formula, space group, case, theory, remark, result
"AlAs1−xPx (x = 0.6875)/ZnS1−xSex (x = 0.75) heterojunction, coherently strained to (110)-oriented ZnSe", -, -, ML-HSE06 with spin–orbit coupling, this method failed a lab check, conduction-band edge of the second layer above that of the first layer 0.02 eV
"interface between Ti3Hf and amorphous ZrO2, with 7 O/nm² at the interface", -, -, ML-r2SCAN, a learned potential made the glass, rigid work of separation 3.56 J m-2
Zr-Mn-Cu-Pd compound ZrMn4Cu3Pd4, Pmmm, -, ML-r2SCAN, -, bulk modulus 137 GPa
orthorhombic perovskite LaCrO3(100) with a hexagonal AlN(10-10) overlayer, -, -, ML-r2SCAN+rVV10, this method failed a lab check, ideal work of separation 2.50 J m-2
ordered Dy2MgSe0.5S3.5, Pca2_1, "N at the S position (N_S), at the allowed chemical potentials that minimize its formation energy", ML-r2SCAN+rVV10 with HSE06 band edges, further charges may be stable, formation energy for EF in the middle of the band gap 1.64 eV
"Zn0.25Cd0.75S0.5Te0.5/In0.9375Ga0.0625As0.8125Sb0.1875 heterojunction, coherently strained to (110)-oriented InAs", -, -, ML-HSE06 with spin–orbit coupling, this method failed a lab check, conduction-band edge of the second layer above that of the first layer -0.58 eV
Rh5Au2Hf, I4/mmm, -, ML-r2SCAN, -, estimated band gap 0.00 eV
ordered AgSnSbTe2.25Se0.75, R3m, -, ML-r2SCAN+rVV10, -, estimated band gap 0.04 eV
RaPb4Se5 (radium lead selenide), Immm, -, ML-r2SCAN and r2SCAN+rVV10, -, static k value 114
Ba5Si2N6, P2_12_12_1, C at the N position (C_N), ML-HSE06, further charges may be stable, charge-state transition level (0/−) referenced to the VBM 1.36 eV
GaOF(011) surface, Fddd, -, ML-r2SCAN, -, surface energy per unit area 0.82 J m-2
V-Cr compound V3Cr2, I4/mmm, -, ML-r2SCAN, -, bulk modulus 145 GPa